Rough figures, taken from calculations and perturbed at random.

The value we adopt for the approximate HSE06 hybrid DFT energy relative to the main interface site (in place of Si, in the first atomic layer of Si0.75Ge0.25) of B in place of Ge or Si at the interface of Si0.75Ge0.25 on Si(110) (1.19×10¹⁴ per cm²) (remark: the alloy is an ordered stand-in) is -0.02 eV.
For N substituting for As at the In₀.₂₅Ga₀.₇₅As/GaAs(001) heterointerface (1.56×10¹⁴ atoms/cm²), the approximate HSE06 hybrid DFT energy relative to the main interface site (in place of As, in the interior of In0.25Ga0.75As) is -0.03 eV.
For a system consisting of an interfacial N_Ge or N_Si defect in the Si₀.₅Ge₀.₅/Si(110) heterostructure (1.19×10¹⁴ atoms/cm²) (remark: another sort of site lies lower; the alloy is an ordered stand-in), the approximate r2SCAN meta-GGA energy relative to the main interface site (in place of Si, in the first atomic layer of Si) is about -0.03 eV.
With approximate r2SCAN meta-GGA, the energy relative to the main interface site (in place of Ga, in the second atomic layer of In0.5Ga0.5As) for Mg_Al, Mg_Ga or Mg_In at the In₀.₅Al₀.₅As/In₀.₅Ga₀.₅As(001) interface (1.44×10¹⁴ atoms/cm²) is about 0.02 eV.
